Note: every value here is a machine-learned estimate of the named method's result; none was calculated or measured. Some random noise has been added.

System: the TiAl(101)/CaO(001) junction incorporating 0.10 ML of chlorine (remark: this method failed a lab check: a work of adhesion's change between two substrates); functional: estimated r2SCAN+rVV10; film-substrate work of separation (including relaxation, with the impurity remaining on the surface where it is more stable): about 0.50 J/m2.
For reference, the estimated r2SCAN+rVV10 work of separation (relaxed separated slabs minus the joined interface, per unit area, with the impurity on its preferred side) for an interface holding 1.1e15 atoms/cm² of aluminum between Ti(0001) and BaO-ended BaZrO<sub>3</sub>(001) (remark: this method failed a lab check: a work of adhesion's change between two substrates) is 1.34 J/m2.
Within the estimated r2SCAN+rVV10 approximation, the work of separation for TiN(001) on Mo-ended Mo<sub>3</sub>Si(110) with aluminum at a dose of 1.3e15 cm^-2 where the two meet (remark: this method has passed no lab check, and failed one on pairs that react) takes the value 1.4 J/m2.
The estimated r2SCAN+rVV10 relaxed work of separation for Au(111)/B-ended TiB<sub>2</sub>(0001) with 10.8 atoms/nm² of sulfur between film and substrate (remark: this method has passed no lab check, and failed one on pairs that react) is about 0.59 J/m2.
Checked the estimated r2SCAN work of separation (relaxed separated slabs minus the joined interface, per unit area, with the impurity on its preferred side) for an overlayer of Au(001) on rutile-structured GeO<sub>2</sub>(100) with 7.9 atoms/nm² of sulfur at the buried interface (remark: not checked against measurements) and got 0.06 J/m2.
Evaluating the relaxed separation work (lower of the values for leaving the impurity on the film or on the substrate) for K(110) on Hf-ended HfB<sub>2</sub>(0001) with 1.17 ML of fluorine trapped beneath the film (remark: not checked against measurements) with estimated r2SCAN gives about 0.6 J/m2.
Here the work of separation after relaxation for an overlayer of Ir(111) on corundum-structured Al<sub>2</sub>O<sub>3</sub>(01-12) with an amount of oxygen equivalent to 0.13 ML at the buried interface (remark: not checked against measurements) is given by estimated r2SCAN as about 0.7 J/m2.
Result for TiN(001)/B-ended Ta<sub>2</sub>B(001) with carbon at 3.0 atoms per nm² between film and substrate (remark: this method has passed no lab check, and failed one on pairs that react), estimated r2SCAN+rVV10 level, relaxed separation energy per unit area: about 2.3 J/m2.
Density functional theory with estimated r2SCAN+rVV10 puts the relaxed film-substrate work of separation for Re(0001) on tetragonal zirconia-structured HfO<sub>2</sub>(101) with 4.5e14 atoms/cm² of hydrogen where the two meet (remark: this method failed a lab check: a work of adhesion's change between two substrates) at 0.9 J/m2.
The entry for the Ru(0001)/C-ended W<sub>2</sub>C(110) boundary decorated with aluminum at an areal density of 2.5 nm^-2 (remark: this method has passed no lab check, and failed one on pairs that react) records the estimated r2SCAN+rVV10 relaxed film-substrate work of separation as 4.2 J/m2.
This section concerns the Ti(0001)/SnO<sub>2</sub>(110) interface after the addition of oxygen impurities at 2.3e14 cm⁻² (remark: this method failed a lab check: a work of adhesion's change between two substrates), whose relaxed work of adhesion in estimated r2SCAN+rVV10 is 5.9 J/m2.
If you need the interfacial work of separation (both surfaces relaxed, impurity retained by the one that binds it more strongly) for the Au(111)/Pd-ended PdCoO<sub>2</sub>(0001) interface with titanium at 0.14 monolayer coverage (remark: this method has passed no lab check, and failed one on pairs that react), estimated r2SCAN+rVV10 gives 3.4 J/m2.
